Learned estimates of DFT results for possibly hypothetical materials (not calculations)

We ran ML-HSE06 with spin–orbit coupling on the Al$_{0.0625}$Ga$_{0.9375}$As$_{0.5}$P$_{0.5}$/GaP$_{0.25}$Sb$_{0.75}$ heterojunction, strained to GaAs (001) (remark: this method failed a lab check) and found that its hole barrier from the first layer into the second is -1.01 eV.
When the Hg$_{0.625}$Cd$_{0.375}$Te/ZnTe heterojunction, strained to CdTe (001) is calculated with ML-HSE06 with spin–orbit coupling (remark: this method failed a lab check), the hole barrier from the first layer into the second is 0.12 eV.
We ran ML-HSE06 with spin–orbit coupling on MgS0.3125Te0.6875/In0.125Al0.875As0.1875Sb0.8125 on InP(001) (remark: this method failed a lab check) and found that its hole barrier from the first layer into the second is -1.24 eV.
When In0.5625Al0.4375As0.625P0.375/AlAs0.375Sb0.625 on AlAs0.375Sb0.625(001) is calculated with ML-HSE06 with spin–orbit coupling (remark: this method failed a lab check), the hole barrier from the first layer into the second is -0.32 eV.
We ran ML-HSE06 with spin–orbit coupling on the Al$_{0.9375}$Ga$_{0.0625}$As$_{0.4375}$Sb$_{0.5625}$/In$_{0.5625}$Al$_{0.125}$Ga$_{0.3125}$As heterojunction, strained to GaSb (001) (remark: this method failed a lab check) and found that its hole barrier from the first layer into the second is -0.01 eV.
We ran ML-HSE06 with spin–orbit coupling on the In$_{0.0625}$Al$_{0.6875}$Ga$_{0.25}$As/In$_{0.125}$Ga$_{0.875}$As heterojunction, strained to GaAs$_{0.55}$P$_{0.45}$ (110) (remark: this method failed a lab check) and found that its hole barrier from the first layer into the second is -0.43 eV.
When the In$_{0.1875}$Al$_{0.125}$Ga$_{0.6875}$As/AlAs heterojunction, strained to GaAs (001) is calculated with ML-HSE06 with spin–orbit coupling (remark: this method failed a lab check), the hole barrier from the first layer into the second is 0.59 eV.
When the Si$_{0.21875}$Ge$_{0.78125}$/Si$_{0.15625}$Ge$_{0.84375}$ heterojunction, strained to Si$_{0.75}$Ge$_{0.25}$ (001) is calculated with ML-HSE06 with spin–orbit coupling (remark: this method failed a lab check), the hole barrier from the first layer into the second is -0.07 eV.
We ran ML-HSE06 with spin–orbit coupling on In0.5625Ga0.4375As/In0.1875Al0.625Ga0.1875As0.1875Sb0.8125 on InP(001) (remark: this method failed a lab check) and found that its hole barrier from the first layer into the second is -0.51 eV.
When the Zn$_{0.8125}$Mg$_{0.1875}$Se/GaSb heterojunction, strained to InP (001) is calculated with ML-HSE06 with spin–orbit coupling (remark: this method failed a lab check), the hole barrier from the first layer into the second is -1.80 eV.
When the Al$_{0.5}$Ga$_{0.5}$P/Al$_{0.625}$Ga$_{0.375}$P heterojunction, strained to In$_{0.5}$Al$_{0.5}$P (001) is calculated with ML-HSE06 with spin–orbit coupling (remark: this method failed a lab check), the hole barrier from the first layer into the second is 0.07 eV.
We ran ML-HSE06 with spin–orbit coupling on the Cd$_{0.125}$Mg$_{0.875}$S/Zn$_{0.5}$Cd$_{0.5}$Se heterojunction, strained to InP (001) (remark: this method failed a lab check) and found that its hole barrier from the first layer into the second is -1.19 eV.
When ZnSe/CdSe on GaAs(001) is calculated with ML-HSE06 with spin–orbit coupling (remark: this method failed a lab check), the hole barrier from the first layer into the second is -0.23 eV.
We ran ML-HSE06 with spin–orbit coupling on the In$_{0.1875}$Al$_{0.1875}$Ga$_{0.625}$P/In$_{0.125}$Ga$_{0.875}$As$_{0.8125}$P$_{0.1875}$ heterojunction, strained to GaAs (001) (remark: this method failed a lab check) and found that its hole barrier from the first layer into the second is -0.42 eV.
When the InP/Al$_{0.5625}$Ga$_{0.4375}$As$_{0.125}$Sb$_{0.875}$ heterojunction, strained to InAs (110) is calculated with ML-HSE06 with spin–orbit coupling (remark: this method failed a lab check), the hole barrier from the first layer into the second is -0.63 eV.
When In0.3125Ga0.6875As0.75P0.25/In0.1875Al0.8125As on In0.3125Al0.6875As(110) is calculated with ML-HSE06 with spin–orbit coupling (remark: this method failed a lab check), the hole barrier from the first layer into the second is 0.37 eV.